compound  symmetry  system  functional  remark  result
tetragonal Mg2HgCdSe4  No. 121  substitutional Li on the Cd site  ML-r²SCAN+rVV10 with HSE06 band edges  further charges may be stable  ε(+/0) − Ev 0.26 eV
monoclinic Dy5SeS5  No. 12  (131)-oriented surface  ML-r²SCAN  -  surface energy γ 0.64 J/m²
tetragonal thallium gallium telluride  No. 122  -  ML-r²SCAN  without LO-TO splitting  highest-frequency Γ mode without LO–TO splitting 203 cm-1
AgInI4O12 bilayer  -  -  ML-r²SCAN+rVV10  this method failed a lab check  work of adhesion (Wad) 0.777 J/m²
film of LaPb3(110) on HfN(100)  -  -  ML-r²SCAN+rVV10  this method failed a lab check  ideal work of separation (W_sep) 1.40 J/m²
tetragonal BaTeO2(SO4)  No. 113  -  ML-r²SCAN  -  me* 1.70 m_e
triclinic Na2Sc6Ti6S7O15  No. 1  -  ML-r²SCAN  -  me* 1.92 m_e
Hf20Ba10.8Si7.5La3.3O33.9N24.5 glass  -  -  ML-r²SCAN with HSE06's shift  a learned potential made the glass; this method failed a lab check  estimated Tauc-plot optical bandgap 3.50 eV